ML-r2SCAN+rVV10 predicts that amorphous gallium-aluminum-selenium (33 at.% Ga, 24 at.% Al and 43 at.% Se) (remark: a learned potential made the glass) has a mass per unit volume of 4.36 g cm⁻³.

ML-DFT-r2SCAN gives a-Co₂B₂P (remark: a learned potential made the glass) a mass per unit volume of 6.11 g cm⁻³.